Estimated by a model fitted to DFT

{"formula": "monoclinic HfO2", "sg": "P21/c", "case": "As on O's site next to a vacancy of Hf", "xc": "estimated HSE", "pair binding energy for neutral pair from neutral constituents (energy released on pairing) [eV]": 7.01}
{"formula": "beta-Ga2O3", "sg": "No. 12", "case": "defect pair of a Ti substitutional on Ga and the Ni interstitial", "xc": "ML-HSE", "pair binding energy for neutral pair from neutral constituents (energy released on pairing) [eV]": 0.15}
{"formula": "wurtzite GaN", "case": "defect pair of an As substitutional on N and a W substitutional on Ga", "xc": "ML-predicted HSE", "pair binding energy for As_N (q = 0) + W_Ga (q = +2) ⇌ (As_N-W_Ga) (q = +2) (energy released on pairing) [eV]": 0.43}
{"formula": "wurtzite AlN", "sg": "P63mc", "case": "Ag on Al's site next to interstitial Cr", "xc": "estimated HSE", "pair binding energy for Ag_Al (q = 0) + Cr_i (q = +2) ⇌ (Ag_Al-Cr_i) (q = +2) (energy released on pairing) [eV]": 1.98}
{"formula": "α-Al2O3", "sg": "R-3c", "case": "vacancy of Al next to a vacancy of Al", "xc": "surrogate HSE", "pair binding energy for V_Al (q = +1) + V_Al (q = +2) ⇌ (V_Al-V_Al) (q = +3) (energy released on pairing) [eV]": 0.38}
{"formula": "diamond (C)", "case": "defect pair of substitutional Ag and the N interstitial", "xc": "ML-predicted HSE", "pair binding energy for neutral pair from neutral constituents (energy released on pairing) [eV]": 3.91}
{"formula": "2H-MoS2", "case": "defect pair of the Cl interstitial and the H interstitial", "xc": "ML-predicted HSE", "pair binding energy for E_F at the VBM (energy released on pairing) [eV]": 0}
{"formula": "zinc blende CdTe", "sg": "No. 216", "case": "defect pair of a Cl substitutional on Te and a Mn substitutional on Cd", "xc": "ML-predicted HSE", "pair binding energy for Cl_Te (q = +1) + Mn_Cd (q = -1) ⇌ (Cl_Te-Mn_Cd) (q = 0) (energy released on pairing) [eV]": 0.7}